Output of a DFT surrogate for real and hypothetical materials (not calculations):

According to ML-r2SCAN, BaB<sub>2</sub>S<sub>3</sub>O<sub>13</sub> (space group P-1, #2) has a dimensionless Fröhlich coupling strength for electrons of 3.35.